Note: every value here is a machine-learned estimate of the named method's result; none was calculated or measured. Some random noise has been added.

For the nearest-neighbour configuration of a single W atom replacing Ga and substitutional Si on the O site in Ga2O3 (C2/m), the pairing energy (isolated neutral defects minus neutral pair, positive if bound) at the surrogate HSE06 level of theory is -1.03 eV.
As for Pd(001) deposited over H at a coverage of 0.18 ML on O-ended delafossite-type PtCoO2(0001) (remark: not checked against measurements), the relaxed adhesion energy (work per area to split the interface, minimized over which surface keeps the impurity) with surrogate r2SCAN comes out at 1.0 J/m2.
Here the defect-defect binding energy for a single Ga atom replacing Si paired with interstitial C at nearest-neighbour distance in α-quartz SiO2 (remark: all defects neutral) is given by surrogate HSE06 as 2.2 eV.
Turning to the Ti interstitial with Zr at an interstitial site as its nearest neighbour in zinc-blende GaAs, the surrogate HSE06 pair binding strength (energy by which the neutral pair lies below its separate neutral constituents) amounts to 1.49 eV.
With surrogate HSE06, the pair dissociation energy (energy needed to split the neutral pair into isolated neutral defects) for Cu substituting for Ce adjacent to C on the O sublattice in fluorite CeO2 is 3.2 eV.
Evaluating the pair binding energy (neutral charge states, negative if unbound) for the nearest-neighbour configuration of the Pt-on-B substitution and substitutional P on the B site in zinc-blende BAs with surrogate HSE06 gives 0.8 eV.
The predicted neutral complex binding energy for one Cu atom in an interstitial position and a vacancy on the B sublattice in adjacent positions in the cubic BN lattice, using surrogate HSE06, is 12.0 eV.
The surrogate r2SCAN+rVV10 data give the relaxed separation work (lower of the values for leaving the impurity on the film or on the substrate) for a layer of W(110) on a substrate of Ti5Si3(10-10) (Mn5Si3 structure) with Cr at 0.41 monolayer coverage sandwiched between them (remark: this method has passed no lab check, and failed one on pairs that react) as about 4.40 J/m².
Question: For a layer of Fe(110) on a substrate of PtCoO2(11-20) (delafossite structure) with 2/3 ML of S sandwiched between them (remark: this method has passed no lab check, and failed one on pairs that react), what is the interfacial work of separation in surrogate r2SCAN+rVV10? Answer: about 1.14 J/m2.
